Estimates, from a fitted model

RT ML-estimated hardness of Al4SiN4 (P63mc): 14.2 GPa

RT ML-estimated band gap of Na2CuN4O8: 2.5 eV

RT ML-estimated incompressibility of Tm2Si4N6C: 151 GPa

RT ML-estimated lattice constant c of tetragonal CoEuSbF (P4/nmm, no. 129): 12.57 Å

RT ML-estimated volume per atom of Sr6LuGa2Sb7: 32.0 Å³

RT ML-estimated band gap of Li3AlSb2: 1.4 eV

RT ML-estimated Debye temperature of hexagonal Eu3GaAs5 (P6_3/mcm, no. 193): 217 K

RT ML-estimated band gap of CsGa0.99Sn0.01S2: 3.8 eV